To the reader: each result here is what a machine-learned model estimates the named functional would give, not a calculation or measurement. Some random noise has been added.

Question: For a substitutional W atom and Ru on the Si sublattice in adjacent positions in the silicon lattice, what is the neutral complex binding energy in ML-HSE06? Answer: about 1.3 eV.
The ML-HSE06 pair binding energy for a vacancy on the Si sublattice in the first coordination shell of substitutional Sn on the Si site in SiGe, ordered as zinc blende (the real alloy is random) (remark: all defects neutral) is about 0.51 eV.
In the ML-HSE06 description of a complex of W at a site normally held by Ge and the Li_i defect at nearest-neighbour separation in SiGe, ordered as zinc blende (the real alloy is random), the neutral-pair binding energy (positive when the pair is more stable than its separate neutral parts) is about 1.3 eV.
Note on Fe at a site normally held by Si and a single Ga atom replacing Ge side by side in SiGe (F-43m): neutral complex binding energy with ML-HSE06 is about 0.1 eV.
Our ML-HSE06 estimate of the binding energy (drop in energy from two distant neutral defects to one neutral pair) for the 1NN complex of a single Cu atom replacing Si with Ni at a site normally held by Si in silicon is about 0.2 eV.
